{"compound": "Ca2Er6Ti3Si2S21", "space_group": "C2/c", "method": "ML-r2SCAN+rVV10", "shear modulus G [GPa]": 29.0}
{"compound": "LaGa0.5Y0.5O3/CaSnO3 on LaGa0.5Y0.5O3(001)", "method": "an ML model of a dielectric-dependent hybrid+SOC", "remark": "this method failed a lab check", "valence band lineup (first layer measured from the second layer) [eV]": 0.71}
{"compound": "KNbO3/NaTaO3 heterostructure on PbZr0.25Ti0.75O3(001)", "method": "an ML model of a dielectric-dependent hybrid+SOC", "remark": "this method failed a lab check", "conduction band lineup (second layer measured from the first layer) [eV]": 1.01}
{"compound": "a-Ba26.7Ti18.5O36.7N18.1", "method": "ML-r2SCAN+rVV10", "remark": "a learned potential made the glass", "ρ [g/cc]": 4.89}